Estimates for ideal, clean interfaces

[surrogate r²SCAN+rVV10] P-6m2 WC(10-10) on Pm-3m LaZn(110): work of separation = 3.36 J/m²